Values estimated by a neural network for real and hypothetical materials:

With ML-r2SCAN with HSE06's shift, we obtain for non-crystalline Ge$_{32}$Sb$_{21}$Te$_{36}$Se$_{11}$ (remark: a learned potential made the glass; this method failed a lab check) an estimated Tauc gap of 0.5 eV. Calculations on non-crystalline 68HfO$_{2}$·19ZrO$_{2}$·9CaO·4SiO$_{2}$ with ML-r2SCAN with HSE06's shift (remark: a learned potential made the glass; this method failed a lab check) yield an estimated Tauc gap of 5.4 eV. Calculations on non-crystalline Zr$_{0.52}$Al$_{0.48}$O$_{0.738}$N$_{0.681}$ with ML-r2SCAN with HSE06's shift (remark: a learned potential made the glass; this method failed a lab check) yield an estimated Tauc gap of 3.4 eV. Calculations on amorphous Ga54Sn30Se16 oxide with ML-r2SCAN with HSE06's shift (remark: a learned potential made the glass; this method failed a lab check) yield an estimated Tauc gap of 3.1 eV. Calculations on non-crystalline Ga$_{21}$P$_{21}$Se$_{58}$ with ML-r2SCAN with HSE06's shift (remark: a learned potential made the glass; this method failed a lab check) yield an estimated Tauc gap of 1.8 eV. With ML-r2SCAN with HSE06's shift, we obtain for non-crystalline 47.6Ta$_{2}$O$_{5}$·32.3BaO·13.7Bi$_{2}$O$_{3}$·6.5GeO$_{2}$ (remark: a learned potential made the glass; this method failed a lab check) an estimated Tauc gap of 4.5 eV. Calculations on non-crystalline 84TeO$_{2}$·16PbO with ML-r2SCAN with HSE06's shift (remark: a learned potential made the glass; this method failed a lab check) yield an estimated Tauc gap of 3.6 eV. With ML-r2SCAN with HSE06's shift, we obtain for amorphous Ta66Zr34 oxide (remark: a learned potential made the glass; this method failed a lab check) an estimated Tauc gap of 4.7 eV. With ML-r2SCAN with HSE06's shift, we obtain for non-crystalline 71.6SiO$_{2}$·13.6Al$_{2}$O$_{3}$·14.8MgO (remark: a learned potential made the glass; this method failed a lab check) an estimated Tauc gap of 6.5 eV. With ML-r2SCAN with HSE06's shift, we obtain for non-crystalline Ga$_{21}$Sb$_{34}$Se$_{45}$ (remark: a learned potential made the glass; this method failed a lab check) an estimated Tauc gap of 0.8 eV. With ML-r2SCAN with HSE06's shift, we obtain for non-crystalline Ge$_{20}$As$_{27}$Se$_{53}$ (remark: a learned potential made the glass; this method failed a lab check) an estimated Tauc gap of 1.5 eV. Calculations on amorphous Ta52Al34Nb14 oxide with ML-r2SCAN with HSE06's shift (remark: a learned potential made the glass; this method failed a lab check) yield an estimated Tauc gap of 4.6 eV.